Predictions of a model fitted to DFT for known or invented materials (not first-principles results)

[ML-DFT-r2SCAN] La8HfGaSb7 in #71: reflectance dip wavelength = 580 nm
[ML-DFT-r2SCAN] Ca8Zn3GaSi4 in #63: reflectance dip wavelength = 483 nm